amorphous Ge34As9Te38Se19 by ML-r2SCAN+D3 (remark: a learned potential made the glass) -> formation energy 0.00 eV/atom
non-crystalline Se-Sb (45 at.% Sb, balance Se) by ML-r2SCAN+D3 (remark: a learned potential made the glass) -> formation energy -0.16 eV/atom
non-crystalline silicon scandium oxide (Si0.54Sc0.46O1.77) by ML-r²SCAN (remark: a learned potential made the glass) -> formation energy -3.24 eV/atom
non-crystalline As-Sb-Si-Ga (26 at.% Sb, 15 at.% Si and 11 at.% Ga, balance As) by ML-r2SCAN+D3 (remark: a learned potential made the glass) -> formation energy -0.13 eV/atom
non-crystalline As2Se3 by ML-r2SCAN+D3 (remark: a learned potential made the glass) -> formation energy -0.02 eV/atom
non-crystalline lanthanum magnesium silicon tantalum oxide (La0.5Mg0.27Si0.13Ta0.1O1.53) by ML-r²SCAN (remark: a learned potential made the glass) -> formation energy -3.33 eV/atom
amorphous As26Sb20Ge16Se32Si6 by ML-r2SCAN+D3 (remark: a learned potential made the glass) -> formation energy -0.05 eV/atom
non-crystalline SiAlON (24.7 at.% Si, 12.7 at.% Al, 50.7 at.% O and 11.9 at.% N) by ML-r²SCAN (remark: a learned potential made the glass) -> formation energy -2.55 eV/atom
amorphous Al41Rh27La18As14 oxide by ML-r²SCAN (remark: a learned potential made the glass) -> formation energy -2.73 eV/atom
non-crystalline aluminum titanium silicon oxide (Al0.68Ti0.25Si0.07O1.66) by ML-r²SCAN (remark: a learned potential made the glass) -> formation energy -3.09 eV/atom
non-crystalline Ga-Ge-Se-Si-Sb (19 at.% Ge, 14 at.% Se, 12 at.% Si and 7 at.% Sb, balance Ga) by ML-r2SCAN+D3 (remark: a learned potential made the glass) -> formation energy -0.26 eV/atom
non-crystalline SrTeON (30.1 at.% Sr, 14.8 at.% Te, 45.7 at.% O and 9.4 at.% N) by ML-r²SCAN (remark: a learned potential made the glass) -> formation energy -2.13 eV/atom
amorphous As32Si21Ga10S37 by ML-r2SCAN+D3 (remark: a learned potential made the glass) -> formation energy -0.30 eV/atom
non-crystalline Se-S-Ga (25 at.% S and 24 at.% Ga, balance Se) by ML-r2SCAN+D3 (remark: a learned potential made the glass) -> formation energy -0.29 eV/atom
non-crystalline Ge-Te-Sb-Ta (41 at.% Te, 11 at.% Sb and 4 at.% Ta, balance Ge) by ML-r2SCAN+D3 (remark: a learned potential made the glass) -> formation energy 0.02 eV/atom
non-crystalline As-Te-Ge-Se (26 at.% Te, 22 at.% Ge and 8 at.% Se, balance As) by ML-r2SCAN+D3 (remark: a learned potential made the glass) -> formation energy 0.07 eV/atom
non-crystalline Se-Ge-Sb (43 at.% Ge and 12 at.% Sb, balance Se) by ML-r2SCAN+D3 (remark: a learned potential made the glass) -> formation energy -0.08 eV/atom
non-crystalline Se-Ga-Ge (21 at.% Ga and 6 at.% Ge, balance Se) by ML-r2SCAN+D3 (remark: a learned potential made the glass) -> formation energy -0.29 eV/atom
non-crystalline S-Ga-Ge-Si (23 at.% Ga, 22 at.% Ge and 12 at.% Si, balance S) by ML-r2SCAN+D3 (remark: a learned potential made the glass) -> formation energy -0.36 eV/atom
non-crystalline S-Si-Ge (16 at.% Si and 13 at.% Ge, balance S) by ML-r2SCAN+D3 (remark: a learned potential made the glass) -> formation energy -0.40 eV/atom
amorphous Si61Sc29Ta10 oxynitride with 27% N by ML-r²SCAN (remark: a learned potential made the glass) -> formation energy -2.56 eV/atom
amorphous As24Ge18Sb12S46 by ML-r2SCAN+D3 (remark: a learned potential made the glass) -> formation energy -0.12 eV/atom
non-crystalline TaSiON (16.7 at.% Ta, 16.1 at.% Si, 53.8 at.% O and 13.4 at.% N) by ML-r²SCAN (remark: a learned potential made the glass) -> formation energy -2.48 eV/atom
non-crystalline TiSiON (21.7 at.% Ti, 14.4 at.% Si, 47.3 at.% O and 16.6 at.% N) by ML-r²SCAN (remark: a learned potential made the glass) -> formation energy -2.39 eV/atom